Machine-learning estimates for possibly hypothetical materials (not simulated directly):

Crystal & Functional & Remark & Electron barrier [eV] \\
\hline
IrGe$_{4}$ (10$\bar{1}$1) [P3$_{1}$21] on top of CdZnTe$_{2}$ (100) [P$\bar{4}$m2] [zincblende (110)] & ML-r2SCAN+rVV10 with HSE06 band edges & this method failed a lab check & 0.79 \\
Al (110) [Fm$\bar{3}$m] on top of ZnTiO$_{3}$ (0001) [R$\bar{3}$] & ML-r2SCAN+rVV10 with HSE06 band edges & this method failed a lab check & 0.80 \\
Al (100) [Fm$\bar{3}$m] on top of Lu$_{2}$WO$_{6}$ (101) [P2/c] & ML-r2SCAN+rVV10 with HSE06 band edges & this method failed a lab check & 0.37 \\
Im-3m Li(111) on Pnma Ca2GeO4(100) & ML-r2SCAN+rVV10 with HSE06 band edges & this method failed a lab check & 0.32 \\